Predictions of a model fitted to DFT for materials that may not exist (not simulated directly):

We ran ML-r²SCAN on CoFeCrCa8N8 (#26) and found that its modulus of rigidity (G) is 46.7 GPa. When Si and P on each other's sites in SiMo3PF25 (#62) (charge: 0) is calculated with ML-r²SCAN, the energy cost of swapping two nearby atoms is 1.03 eV. When melt-quenched amorphous W0.75Ti0.25Ox is calculated with ML-r2SCAN+rVV10 (remark: a learned potential made the glass), the gravimetric density is 5.11 g/cm^3. When Cu3Si4Ni2PdPt (#123) is calculated with ML-r²SCAN, the plasma frequency is 5.33 eV. When Ag10TmCs14Sb7Cl6F42 (#1) is calculated with ML-r2SCAN+rVV10, the compression modulus is 27.0 GPa. When AlAg2Sr2 (#12) is calculated with ML-r²SCAN, the compression modulus is 36.0 GPa. We ran ML-r2SCAN+rVV10 on Te4O9 (0001) [R-3] covered by ThCu2P2 (0001) [P-3m1] (remark: this method failed a lab check) and found that its interface separation energy is 0.51 J/m2. We ran ML-DD-r2SCANH with spin-orbit coupling on NiK2GeO4 (#10) and found that its estimated Eg is 5.03 eV. We ran ML-HSE06 on MoTl2KF6 (#25) and found that its ε∞ is 2.75. We ran ML-r2SCANh on WZrO5 (#62) (remark: without LO-TO splitting) and found that its top zone-centre optical mode is 1051 cm^-1. We ran ML-r²SCAN on the (110) surface plane of Pt5ScY4 (#123) and found that its E_vac − EF is 3.27 eV. We ran ML-r²SCAN on Sc3Si5 on an aluminum antimonide (001) substrate and found that its interfacial energy σ is 0.55 J/m2.